Surrogate-model predictions

sapphire (Al2O3), complex of magnesium on the aluminum site and vanadium at an interstitial site | ML-predicted HSE06 hybrid DFT | binding energy for E_F = E_v + E_g/2 (energy cost of separating the pair): 1.14 eV
wurtzite AlN [P63mc], Mn on Al's site next to Nb on Al's site | ML-estimated HSE06 hybrid DFT | binding energy for Mn_Al′ + Nb_Al^× ⇌ (Mn_Al-Nb_Al)′ (energy cost of separating the pair): 0.4 eV
HfZrO4 [Pc], In on Zr's site next to interstitial F, an ordered alloy | ML-estimated HSE06 hybrid DFT | binding energy for In_Zr^× + F_i^× ⇌ (In_Zr-F_i)^× (energy cost of separating the pair): 1.16 eV
4H-SiC [P63mc], Al on Si's site next to interstitial Cl | ML-estimated HSE06 hybrid DFT | binding energy for neutral pair from neutral constituents (energy cost of separating the pair): 3.96 eV
diamond cubic Si [#227], complex of iron at an interstitial site and manganese at an interstitial site (Fe_i–Mn_i) | estimated HSE06 hybrid DFT | binding energy for Fe_i^• + Mn_i^• ⇌ (Fe_i-Mn_i)^•• (energy cost of separating the pair): 0.24 eV
monoclinic HfO2 [#14], complex of manganese on the hafnium site and lithium at an interstitial site (Mn_Hf–Li_i) | surrogate HSE06 hybrid DFT | binding energy for Mn_Hf^× + Li_i^• ⇌ (Mn_Hf-Li_i)^• (energy cost of separating the pair): 0.37 eV
alpha-quartz SiO2 [#154], complex of sodium on the silicon site and carbon at an interstitial site (Na_Si–C_i) | surrogate HSE06 hybrid DFT | binding energy for p-type limit, E_F = E_v (energy cost of separating the pair): 2.23 eV
rutile SnO2, complex of gallium on the oxygen site and antimony on the tin site (Ga_O–Sb_Sn) | ML-estimated HSE06 hybrid DFT | binding energy for neutral pair from neutral constituents (energy cost of separating the pair): 1.41 eV
rutile TiO2, complex of carbon on the titanium site and nitrogen on the oxygen site (C_Ti–N_O) | ML-estimated HSE06 hybrid DFT | binding energy for C_Ti^× + N_O^••• ⇌ (C_Ti-N_O)^••• (energy cost of separating the pair): 2.22 eV
monoclinic ZrO2 [P21/c], Ca on Zr's site next to Hf on Zr's site | ML-estimated HSE06 hybrid DFT | binding energy for Fermi level at the host's own trapped hole's level (energy cost of separating the pair): 0.02 eV
cubic Y2O3 [#206], complex of potassium on the yttrium site and carbon at an interstitial site (K_Y–C_i) | surrogate HSE06 hybrid DFT | binding energy for K_Y′′ + C_i^• ⇌ (K_Y-C_i)′ (energy cost of separating the pair): 1.16 eV
antiferrodistortive SrTiO3, complex of indium on the strontium site and zirconium on the strontium site (In_Sr–Zr_Sr) | estimated HSE06 hybrid DFT | binding energy for E_F = E_v + E_g/2 (energy cost of separating the pair): 0.04 eV
zinc blende GaAs, complex of cobalt at an interstitial site and nitrogen at an interstitial site (Co_i–N_i) | ML-HSE06 hybrid DFT | binding energy for neutral pair from neutral constituents (energy cost of separating the pair): 1.6 eV
diamond (C), complex of substitutional beryllium and substitutional zinc (Be_C–Zn_C) | ML-predicted HSE06 hybrid DFT | binding energy for E_F = E_v + E_g/2 (energy cost of separating the pair): 2.89 eV
cubic BN, Sb substituting for B complexed with Zn substituting for B | ML-estimated HSE06 hybrid DFT | binding energy for neutral pair from neutral constituents (energy cost of separating the pair): 3.9 eV
CaF2 [#225], complex of gallium on the calcium site and yttrium on the calcium site (Ga_Ca–Y_Ca) | surrogate HSE06 hybrid DFT | binding energy for Ga_Ca′ + Y_Ca^• ⇌ (Ga_Ca-Y_Ca)^× (energy cost of separating the pair): 0.66 eV
CuAu-I ordered In0.5Ga0.5As [#115], complex of carbon on the arsenic site and titanium on the gallium site (C_As–Ti_Ga), ordered alloy phase | ML-HSE06 hybrid DFT | binding energy for C_As′ + Ti_Ga^• ⇌ (C_As-Ti_Ga)^× (energy cost of separating the pair): 0.41 eV
β-Ga2O3, complex of beryllium at an interstitial site and an oxygen self-interstitial (Be_i–O_i) | estimated HSE06 hybrid DFT | binding energy for neutral pair from neutral constituents (energy cost of separating the pair): 4.4 eV
hexagonal GeO2, complex of beryllium on the germanium site and hafnium on the germanium site (Be_Ge–Hf_Ge) | estimated HSE06 hybrid DFT | binding energy for n-type limit, E_F = E_c (energy cost of separating the pair): 0.27 eV
zinc blende GaSb, complex of yttrium on the gallium site and lithium at an interstitial site (Y_Ga–Li_i) | ML-estimated HSE06 hybrid DFT | binding energy for n-type limit, E_F = E_c (energy cost of separating the pair): 0.11 eV
bixbyite Sc2O3, complex of fluorine on the oxygen site and manganese at an interstitial site (F_O–Mn_i) | ML-predicted HSE06 hybrid DFT | binding energy for F_O^• + Mn_i^••• ⇌ (F_O-Mn_i)^•••• (energy cost of separating the pair): -0.75 eV
wurtzite GaN, complex of copper on the gallium site and titanium on the gallium site (Cu_Ga–Ti_Ga) | ML-predicted HSE06 hybrid DFT | binding energy for Cu_Ga′ + Ti_Ga^• ⇌ (Cu_Ga-Ti_Ga)^× (energy cost of separating the pair): 0.66 eV
cuprite (Cu2O), complex of indium on the copper site and an oxygen vacancy (In_Cu–V_O) | ML-predicted HSE06 hybrid DFT | binding energy for In_Cu^• + V_O^× ⇌ (In_Cu-V_O)^• (energy cost of separating the pair): 0.4 eV
cubic GaP, complex of zinc on the gallium site and chlorine at an interstitial site (Zn_Ga–Cl_i) | ML-HSE06 hybrid DFT | binding energy for E_F = E_v + E_g/2 (energy cost of separating the pair): 0.68 eV
wurtzite ZnO [#186], complex of lanthanum on the zinc site and sulfur on the oxygen site (La_Zn–S_O) | estimated HSE06 hybrid DFT | binding energy for neutral pair from neutral constituents (energy cost of separating the pair): -0.16 eV
zinc blende Si0.5Ge0.5 [#216], complex of strontium on the silicon site and oxygen at an interstitial site (Sr_Si–O_i), ordered alloy phase | ML-estimated HSE06 hybrid DFT | binding energy for Sr_Si′′ + O_i^× ⇌ (Sr_Si-O_i)′′ (energy cost of separating the pair): 0.36 eV
hexagonal La2O3 [P-3m1], interstitial Na next to interstitial O | ML-estimated HSE06 hybrid DFT | binding energy for neutral pair from neutral constituents (energy cost of separating the pair): 2.56 eV
tungstenite (WS2) [#194], complex of a tungsten vacancy and fluorine at an interstitial site (V_W–F_i) | ML-estimated HSE06 hybrid DFT | binding energy for V_W′′ + F_i′ ⇌ (V_W-F_i)′′′ (energy cost of separating the pair): -0.09 eV
beta-Si3N4, complex of phosphorus on the silicon site and selenium on the nitrogen site (P_Si–Se_N) | ML-predicted HSE06 hybrid DFT | binding energy for P_Si′′′ + Se_N′ ⇌ (P_Si-Se_N)′′′′ (energy cost of separating the pair): 1.24 eV
Si2N2O [Cmc21], Cl on O's site next to O on N's site | ML-predicted HSE06 hybrid DFT | binding energy for Cl_O′ + O_N′ ⇌ (Cl_O-O_N)′′ (energy cost of separating the pair): 0.42 eV
InGaZnO4 [#10], complex of nitrogen on the oxygen site and yttrium on the zinc site (N_O–Y_Zn), ordered alloy phase | ML-estimated HSE06 hybrid DFT | binding energy for N_O^••••• + Y_Zn^• ⇌ (N_O-Y_Zn)^•••••• (energy cost of separating the pair): -1.96 eV